Learned estimates of DFT results (not calculations):

Q: What does an ML model of the study of adsorption in HSE06 (starting from r2SCAN's structures) give for a (103)-oriented Zr6La surface [I4/mmm]?
A: The Ead of O using HSE06 is -3.39 eV.

Q: What does ML-RPBE give for the (101) surface of Nb4CrN4 [I4/m]?
A: The DFT-RPBE adsorption energy E_ads of O is -1.91 eV.